# Machine-learning estimates for known or invented materials (not simulated directly)

Task: estimate the ML-r2SCAN with HSE06's shift result for amorphous B$_{0.72}$Hf$_{0.28}$O$_{x}$ (remark: a learned potential made the glass; this method failed a lab check).
Answer: predicted Tauc gap 6.34 eV